Q: What does ML-r²SCAN+rVV10 with HSE06 band edges give for a rhenium (0001) [P6$_{3}$/mmc]/barium zirconate (110) [Pm$\bar{3}$m] stack (remark: this method failed a lab check)?
A: The φ$_{Bn}$ is 0.79 eV.

Task: estimate the ML-r²SCAN+rVV10 with HSE06 band edges result for the silicon carbide (110) [F$\bar{4}$3m]/strontium bromide (100) [P4/n] heterojunction.
Answer: valence band offset of SiC with respect to SrBr$_{2}$ 1.48 eV

Q: What does ML-r²SCAN+rVV10 give for the cadmium (0001)–strontium molybdate (112) (scheelite type) interface (remark: this method failed a lab check)?
A: The work of separation is 0.43 J m-2.

Q: What does ML-r²SCAN with HSE06 band edges give for H on O's site in TiGeO4 (Cmmm) (remark: further charges may be stable)?
A: The (+1/0) charge transition level above the VBM is 2.77 eV.

Q: What does ML-r²SCAN+rVV10 give for B$_{6}$H$_{12}$Cl$_{4}$Hg$_{2}$N$_{4}$ (Fddd)?
A: The conduction-band effective mass is 0.89 mₑ.

Q: What does ML-r2SCAN give for the Re$_{3}$AlO$_{12}$ (31$\bar{1}$) surface (C2/c) (from the bulk band edges)?
A: The valence band maximum below the vacuum level is 9.06 eV.

Q: What does ML-r2SCAN give for the Co$_{2}$La$_{4}$O (114) surface (I4/mmm)?
A: The E$_{vac}$ − E$_{F}$ is 2.49 eV.

Task: estimate the ML-r2SCAN result for GaRuSc$_{2}$ (P4/mmm).
Answer: plasma frequency 4.60 eV

Q: What does ML-r²SCAN+rVV10 give for single-layer tin selenide/molybdenum (111)?
A: The work of adhesion W$_{adh}$ for rigid separation is 3.84 J m-2.

Task: estimate the ML-rev-vdW-DF2 result for Y$_{4}$SbTe$_{3}$ (Pm$\bar{3}$m).
Answer: formation energy from the elements -1.37 eV/atom

Q: What does ML-r²SCAN+rVV10 give for Fm-3m MgS(100) on I41/a HfGeO4(001) (remark: this method failed a lab check)?
A: The work of separation is 0.97 J m-2.

Task: estimate the ML-r²SCAN+rVV10 result for amorphous Si76W24 oxynitride with 51% N (remark: a learned potential made the glass).
Answer: material density 4.38 g cm⁻³